We used a machine-learned model to estimate what the named method would give for every value below; these are not calculations or measurements. Some random noise has been added.

Question: For Ni(001) bonded to RuO2(100) (rutile structure) with 7.2 atoms/nm² of S in between (remark: this method has passed no lab check, and failed one on pairs that react), what is the work of separation in ML-predicted r2SCAN+rVV10? Answer: 0.7 J/m2.
Going by ML-predicted r2SCAN, the work of separation (relaxed separated slabs minus the joined interface, per unit area, with the impurity on its preferred side) for the Zn(0001)/CrB-type NbB(111) stack with F at an areal density of 13.4 nm^-2 between the layers (remark: not checked against measurements) should be 0.4 J/m2.
Within the ML-predicted r2SCAN approximation, the work of separation (relaxed, with the impurity staying on whichever surface gives the lower energy) for Rh(111) bonded to LiGaO2(010) (β-NaFeO2 structure) with a sheet density of 8.7e14 Mg atoms per cm² in between (remark: not checked against measurements) takes the value 1.9 J/m².
The ML-predicted r2SCAN+rVV10 data give the interfacial work of separation for an overlayer of Cu3Au(111) on Al-ended 211 MAX-type Ti2AlN(0001) with B impurities at 2.0e14 cm⁻² at the buried interface (remark: this method has passed no lab check, and failed one on pairs that react) as 3.0 J/m2.
Within ML-predicted r2SCAN+rVV10, the work of separation (relaxed separated slabs minus the joined interface, per unit area, with the impurity on its preferred side) for the Ag(001)/corundum-type In2O3(0001) boundary decorated with O at an areal density of 10.8 nm^-2 (remark: this method failed a lab check: a work of adhesion's change between two substrates) comes to 1.1 J/m².
For the relaxed film-substrate work of separation of a film of Sn(100) on rock salt-type NbN(001) with B at a coverage of 1.30 ML at the interface (remark: this method has passed no lab check, and failed one on pairs that react), ML-predicted r2SCAN+rVV10 yields 1.9 J/m².
ML-predicted r2SCAN+rVV10 puts the interfacial work of separation for an interface holding 5.7 P atoms per square nanometre between Tl(0001) and Ti2N(110) (anti-rutile structure) (remark: this method has passed no lab check, and failed one on pairs that react) at 1.4 J/m².
Within ML-predicted r2SCAN, the separation energy per unit area (after relaxation, impurity kept on the side that minimizes the energy) for RuAl(110) in contact with α-MoB-type WB(112) across an interface containing a sheet density of 1.3e15 C atoms per cm² (remark: not checked against measurements) comes to 2.7 J/m².
When Sn(100) on YF3(010) (β-YF3 structure) with an amount of Cl equivalent to 1.17 ML between them (remark: not checked against measurements) is treated with ML-predicted r2SCAN, the relaxed work of separation (impurity left on the energetically preferred surface) is about 0.1 J/m².
Applied to the TiN(001)/polar orthorhombic hafnia-type HfO2(100) stack with 0.42 ML of S between the layers (remark: not checked against measurements), ML-predicted r2SCAN gives the relaxed separation energy per unit area as 0.03 J/m2.
In ML-predicted r2SCAN+rVV10, the film-substrate work of separation (including relaxation, with the impurity remaining on the surface where it is more stable) associated with the Sb(0001)-on-MnP-type NiSi(011) interface carrying Cr at a coverage of 0.83 ML (remark: this method has passed no lab check, and failed one on pairs that react) is about 1.7 J/m².
